Properties predicted by machine learning for known or invented materials (not calculations).

FeSi3 [Pm-3m, #221], V_Fe (q = 0), Fe-rich; ML-DFT (r2SCAN); formation energy E_f 1.59 eV